- WC(11$\bar{2}$0) (P$\bar{6}$m2) on top of Sm$_{2}$O$_{2}$S(01$\bar{1}$1) (P$\bar{3}$m1): ML-r²SCAN+rVV10 with HSE06 band edges (remark: this method failed a lab check; 4f levels left out) electron barrier 1.1 eV
- SiTe$_{2}$(0001) (P$\bar{3}$m1) on top of AlN(10$\bar{1}$0) (P6$_{3}$mc), coincidence cell 2: ML-r²SCAN+rVV10 with HSE06 band edges (remark: this method failed a lab check) electron barrier 3.7 eV
- Pm-3m ZrRh3(111) on Pmc21 AlInN2(010) [wurtzite (10-10)]: ML-r²SCAN+rVV10 with HSE06 band edges (remark: this method failed a lab check) electron barrier 0.7 eV
- YSi$_{2}$(101) (I4$_{1}$/amd) on top of AlN(11$\bar{2}$0) (P6$_{3}$mc), coincidence cell 2: ML-r²SCAN+rVV10 with HSE06 band edges (remark: this method failed a lab check) electron barrier 2.3 eV
- Zr$_{5}$Si$_{3}$(0001) (P6$_{3}$/mcm) on top of LaP$_{5}$O$_{12}$(10$\bar{1}$4) (R$\bar{3}$m): ML-r²SCAN+rVV10 with HSE06 band edges (remark: this method failed a lab check) electron barrier 2.0 eV
- P-62m TaN(11-20) on P4/nmm CaHI(001): ML-r²SCAN+rVV10 with HSE06 band edges (remark: this method failed a lab check) electron barrier 3.0 eV
- Ni$_{3}$Ge(100) (Pm$\bar{3}$m) on top of Sb$_{2}$S$_{3}$(100) (Pnma): ML-r²SCAN+rVV10 with HSE06 band edges (remark: this method failed a lab check) electron barrier 0.8 eV
- ZrSi$_{2}$(010) (Cmcm) on top of CaSnO$_{3}$(01$\bar{1}$2) (R$\bar{3}$): ML-r²SCAN+rVV10 with HSE06 band edges (remark: this method failed a lab check) electron barrier 0.6 eV